{"compound": "F-43m boron nitride (110) on P6_322 barium aluminate (0001)", "method": "ML-r2SCAN+rVV10", "remark": "this method failed a lab check", "work of interfacial separation [J/m2]": 1.68}
{"compound": "Pm-3m RuAl(110) on C2/m MnPS3(001)", "method": "ML-r2SCAN+rVV10", "remark": "this method failed a lab check", "work of interfacial separation [J/m2]": 1.31}
{"compound": "P6_3/mmc holmium(10-10) on I4_1/amd titanium dioxide (101)", "method": "ML-r2SCAN+rVV10", "remark": "this method failed a lab check", "work of interfacial separation [J/m2]": 2.90}
{"compound": "P2/c zinc tungstate (010) on Pm-3m strontium titanate (100), lattice match 2", "method": "ML-r2SCAN+rVV10", "remark": "this method failed a lab check", "work of interfacial separation [J/m2]": 1.33}
{"compound": "P4/mmm TiAl(110) on P42/mnm SnO2(100)", "method": "ML-r2SCAN+rVV10", "remark": "this method failed a lab check", "work of interfacial separation [J/m2]": 3.63}
{"compound": "C2/m arsenic telluride (001) on F-43m indium arsenide (110)", "method": "ML-r2SCAN+rVV10", "remark": "this method failed a lab check", "work of interfacial separation [J/m2]": 0.39}
{"compound": "I4/mmm Ca4As2O(001) on Pbam lead zirconate (011)", "method": "ML-r2SCAN+rVV10", "remark": "this method failed a lab check", "work of interfacial separation [J/m2]": 1.27}
{"compound": "Fd-3m carbon(100) on Cmcm tin selenide (010), lattice match 2", "method": "ML-r2SCAN+rVV10", "remark": "this method failed a lab check", "work of interfacial separation [J/m2]": 1.68}
{"compound": "Pm-3m ScRh3(100) on Pbcn dimolybdenum carbide (101)", "method": "ML-r2SCAN+rVV10", "remark": "this method failed a lab check", "work of interfacial separation [J/m2]": 4.80}
{"compound": "I41md TaAs(103) on F-43m BN(110)", "method": "ML-r2SCAN+rVV10", "remark": "this method failed a lab check", "work of interfacial separation [J/m2]": 0.55}
{"compound": "Im-3m Ta(110) on R-3m Sr2NI(0001), fit 2", "method": "ML-r2SCAN+rVV10", "remark": "this method failed a lab check", "work of interfacial separation [J/m2]": 0.65}
{"compound": "Pm-3m ZrIr3(111) on Pm-3m BaSnO3(110)", "method": "ML-r2SCAN+rVV10", "remark": "this method failed a lab check", "work of interfacial separation [J/m2]": 2.53}
{"compound": "P4/mbm potassium tetrafluoroaluminate (001) on Fm-3m strontium sulfide (100)", "method": "ML-r2SCAN+rVV10", "remark": "this method failed a lab check", "work of interfacial separation [J/m2]": 0.21}
{"compound": "F-43m zinc sulfide (110) on Fm-3m sodium fluoride (100)", "method": "ML-r2SCAN+rVV10", "remark": "this method failed a lab check", "work of interfacial separation [J/m2]": 0.29}
{"compound": "P4_2/mnm iridium oxide (110) on Fm-3m titanium nitride (100), lattice match 2", "method": "ML-r2SCAN+rVV10", "remark": "this method failed a lab check", "work of interfacial separation [J/m2]": 2.87}
{"compound": "P4/mmm FeNi(100) on Pca21 HfO2(110)", "method": "ML-r2SCAN+rVV10", "remark": "this method failed a lab check", "work of interfacial separation [J/m2]": 2.15}